* rhombohedral NdZnAsO (R-3m), at a temperature of 300 K: ML-r2SCAN meta-GGA isotopically pure lattice thermal conductivity 6.9 W/(m K)